Learned estimates of DFT results for possibly hypothetical materials.

Formula, Symmetry, Case, Method, Remark, Result
HfGa4Bi2WO15, Cc, at 300 K, ML-r2SCAN+rVV10, -, isotopically pure lattice thermal conductivity 2.26 W/(m K)
cubic NaGa4SnSb3, P-43m, -, ML-r2SCAN+rVV10, -, shear modulus 28.9 GPa
cubic Be4B6O12Se, I-43m, -, ML-DFT-r2SCAN, -, mean electron mass 0.70 m_e
Ca2ZrMnSi2O10, P-1, -, ML-DFT-r2SCAN, -, bulk modulus 132 GPa
Ti4Mn3Al4GaIr4, P-1, -, ML-DFT-r2SCAN, -, plasma frequency 1.53 eV
tetragonal Ca2In7Ge, P-4m2, -, ML-DFT-PBEsol, -, phonon-limited resistivity at 300 K 30.7 μΩ cm
amorphous SiO2/HfO2 with an oxide layer of 75% Yb and 25% Sr, -, -, ML-DFT-r2SCAN, a learned potential made the glass; this method failed a lab check; the HfO2 is largely crystalline, threshold shift -0.528 V
trigonal Zn3B7As2N7, P3, native nitrogen interstitial, ML-DFT-HSE06, further charges may be stable, transition level above valence band (0/-1) 1.00 eV
VPdBe2, Fm-3m, (311) surface, ML-DFT-PBEsol, -, work function 4.38 eV
CaSe2, Pa-3, (201) surface, ML-DFT-r2SCAN, -, surface energy 0.48 J/m2
ZnIn2B6, P2/m, -, ML-DFT-r2SCAN, -, bulk modulus 109 GPa
triclinic In3V2F12·12H2O, P-1, -, ML-DFT-HSE06, -, estimated band gap 2.66 eV
triclinic C6H4O4N2·H2O, P-1, -, ML-r2SCAN+rVV10, -, hole mass 7.6 m_e
trigonal SnSb4Se7, P-3m1, -, ML-r2SCAN+rVV10, -, shear modulus 22.4 GPa
tetragonal TaBeB, I4_1md, -, ML-DFT-r2SCAN, -, estimated band gap 0.00 eV
monoclinic Rb2InGe4As7, Cm, -, ML-r2SCAN+rVV10, -, bulk modulus 29.9 GPa